Neural-network predictions for real and hypothetical materials

Crystal & Theory & Remark & Barrier height for electrons going from SrSn$_{0.25}$Ti$_{0.75}$O$_3$ to La$_{0.5}$Bi$_{0.5}$Al$_{0.5}$Ga$_{0.5}$O$_3$ [eV] \\
\hline
SrSn$_{0.25}$Ti$_{0.75}$O$_3$/La$_{0.5}$Bi$_{0.5}$Al$_{0.5}$Ga$_{0.5}$O$_3$ heterostructure, pseudomorphic on PrScO$_3$(001) & an ML model of a dielectric-dependent hybrid+SOC & this method failed a lab check & 0.65 \\